Approximate values from a learned model (not simulated directly).

Ba₀.₅Pb₀.₅Zr₀.₅Sn₀.₅O₃/BiInO₃ heterostructure on a (001) K₀.₅Na₀.₅TaO₃ substrate by an ML model of a dielectric-dependent hybrid+SOC (remark: this method failed a lab check) → hole barrier from the first layer into the second -0.50 eV
β-In0.25Ga1.75O3/β-AlIn0.25Ga0.75O3 on β-Al0.25Ga1.75O3(−201) by an ML model of a dielectric-dependent hybrid+SOC (remark: this method failed a lab check) → hole barrier from the first layer into the second 0.20 eV
K0.5Ag0.5Nb0.5Sb0.5O3/PbHf0.5Ge0.5O3 on Ba0.5Ca0.5GeO3(001) by an ML model of a dielectric-dependent hybrid+SOC (remark: this method failed a lab check) → hole barrier from the first layer into the second -0.81 eV
LaScO₃/LaYO₃ heterostructure on a (001) Ba₀.₅Sr₀.₅Sn₀.₂₅Ti₀.₇₅O₃ substrate by an ML model of a dielectric-dependent hybrid+SOC (remark: this method failed a lab check) → hole barrier from the first layer into the second 0.05 eV
Ba₀.₅Sr₀.₅Zr₀.₇₅Hf₀.₂₅O₃/Sr₀.₅Ca₀.₅Zr₀.₇₅Ge₀.₂₅O₃ heterostructure on a (001) Ba₀.₅Sr₀.₅Zr₀.₇₅Hf₀.₂₅O₃ substrate by an ML model of a dielectric-dependent hybrid+SOC (remark: this method failed a lab check) → hole barrier from the first layer into the second -0.05 eV
BaTi0.5Ge0.5O3/CaHf0.25Sn0.75O3 on BaZr0.5Sn0.5O3(001) by an ML model of a dielectric-dependent hybrid+SOC (remark: this method failed a lab check) → hole barrier from the first layer into the second 0.81 eV
β-Al₀.₂₅In₀.₅Ga₁.₂₅O₃/β-Al₁.₅In₀.₂₅Ga₀.₂₅O₃ heterostructure on a (001) β-Al₀.₇₅Ga₁.₂₅O₃ substrate by an ML model of a dielectric-dependent hybrid+SOC (remark: this method failed a lab check) → hole barrier from the first layer into the second 0.54 eV
β-Ga₀.₇₅Al₁.₂₅O₃/β-Ga₁.₂₅Al₀.₇₅O₃ heterostructure on a (001) β-AlGaO₃ substrate by an ML model of a dielectric-dependent hybrid+SOC (remark: this method failed a lab check) → hole barrier from the first layer into the second -0.14 eV
PbHfO₃/LaIn₀.₅Ga₀.₅O₃ heterostructure on a (001) K₀.₅Ag₀.₅NbO₃ substrate by an ML model of a dielectric-dependent hybrid+SOC (remark: this method failed a lab check) → hole barrier from the first layer into the second 0.84 eV
SrSn₀.₇₅Zr₀.₂₅O₃/KTaO₃ heterostructure on a (001) Ba₀.₅Ca₀.₅Hf₀.₇₅Ge₀.₂₅O₃ substrate by an ML model of a dielectric-dependent hybrid+SOC (remark: this method failed a lab check) → hole barrier from the first layer into the second -0.51 eV
Sr₀.₅Ca₀.₅Hf₀.₂₅Sn₀.₇₅O₃/BaGe₀.₅Sn₀.₅O₃ heterostructure on a (001) SrZrO₃ substrate by an ML model of a dielectric-dependent hybrid+SOC (remark: this method failed a lab check) → hole barrier from the first layer into the second -0.54 eV
β-Ga₁.₅In₀.₅O₃/β-Ga₂O₃ heterostructure on a (010) β-Al₀.₂₅Ga₁.₇₅O₃ substrate by an ML model of a dielectric-dependent hybrid+SOC (remark: this method failed a lab check) → hole barrier from the first layer into the second 0.07 eV
KNbO₃/K₀.₅Ag₀.₅Ta₀.₇₅Sb₀.₂₅O₃ heterostructure on a (001) SrTiO₃ substrate by an ML model of a dielectric-dependent hybrid+SOC (remark: this method failed a lab check) → hole barrier from the first layer into the second -0.06 eV
β-Ga₁.₅Al₀.₅O₃/β-Al₀.₅In₀.₂₅Ga₁.₂₅O₃ heterostructure on a (001) β-AlGaO₃ substrate by an ML model of a dielectric-dependent hybrid+SOC (remark: this method failed a lab check) → hole barrier from the first layer into the second -0.11 eV
LaAl0.25In0.75O3/Ba0.5Sr0.5HfO3 on SrTiO3(001) by an ML model of a dielectric-dependent hybrid+SOC (remark: this method failed a lab check) → hole barrier from the first layer into the second 0.70 eV
SrTiO₃/Ca₀.₅Sr₀.₅TiO₃ heterostructure on a (001) CaZr₀.₅Ge₀.₅O₃ substrate by an ML model of a dielectric-dependent hybrid+SOC (remark: this method failed a lab check) → hole barrier from the first layer into the second 0.09 eV
LaY₀.₅Al₀.₅O₃/Pb₀.₅Ba₀.₅SnO₃ heterostructure on a (001) NdScO₃ substrate by an ML model of a dielectric-dependent hybrid+SOC (remark: this method failed a lab check) → hole barrier from the first layer into the second -0.06 eV
PbSnO₃/SrGeO₃ heterostructure on a (001) KNbO₃ substrate by an ML model of a dielectric-dependent hybrid+SOC (remark: this method failed a lab check) → hole barrier from the first layer into the second 0.36 eV
BaTiO3/Ba0.5Pb0.5Zr0.5Ge0.5O3 on Ba0.5Pb0.5Hf0.25Sn0.75O3(001) by an ML model of a dielectric-dependent hybrid+SOC (remark: this method failed a lab check) → hole barrier from the first layer into the second -0.04 eV
Sr₀.₅Ba₀.₅ZrO₃/CaTiO₃ heterostructure on a (001) PbZr₀.₅Ge₀.₅O₃ substrate by an ML model of a dielectric-dependent hybrid+SOC (remark: this method failed a lab check) → hole barrier from the first layer into the second -0.57 eV
Y0.5Bi0.5Sc0.5In0.5O3/KTa0.5Nb0.5O3 on PrScO3(001) by an ML model of a dielectric-dependent hybrid+SOC (remark: this method failed a lab check) → hole barrier from the first layer into the second 0.69 eV
BaTi₀.₂₅Hf₀.₇₅O₃/PbHfO₃ heterostructure on a (001) LaIn₀.₅Lu₀.₅O₃ substrate by an ML model of a dielectric-dependent hybrid+SOC (remark: this method failed a lab check) → hole barrier from the first layer into the second -0.83 eV
KNbO₃/AgNbO₃ heterostructure on a (001) KTaO₃ substrate by an ML model of a dielectric-dependent hybrid+SOC (remark: this method failed a lab check) → hole barrier from the first layer into the second -0.67 eV
Ba₀.₅Sr₀.₅Ti₀.₅Ge₀.₅O₃/CaTiO₃ heterostructure on a (001) Ba₀.₅Sr₀.₅TiO₃ substrate by an ML model of a dielectric-dependent hybrid+SOC (remark: this method failed a lab check) → hole barrier from the first layer into the second 0.01 eV